Estimates from a network trained on simulations (not simulated directly)

According to ML-r²SCAN, tetragonal YBaSbO (P4/nmm) has an electron effective mass of 0.42 m_e.

At the ML-r²SCAN level, orthorhombic Na₄ZnAg₂Hg₂Te₃Br₆ (Cmc2₁) shows a predicted band gap of 1.61 eV.

According to ML-r²SCAN, orthorhombic Rb₂Cr₆Sb₆Mo₆O₄₃ (Pnma) has a formation energy of -2.02 eV/atom.

According to ML-r²SCAN, tetragonal TiInCo₂Au₂C₁₂ (P4/mmm) has a formation energy of 0.21 eV/atom.

According to ML-r²SCAN+U, Cr4Co5Te4Au6O34 (P21) has a shear modulus of 71 GPa.

At the ML-r²SCAN level, a (110)-oriented monoclinic BiThSe₂ surface (P2₁/c) shows a surface energy of 0.42 J/m2.

According to ML-r²SCAN, tetragonal SrCoNiP₂ (I-4m2) has a bulk modulus of 86 GPa.

According to ML-r²SCAN+rVV10 with HSE06 band edges, cesium germanium iodide (11-20) covered by calcium peroxide (001) has a valence offset (film less substrate) of -1.18 eV.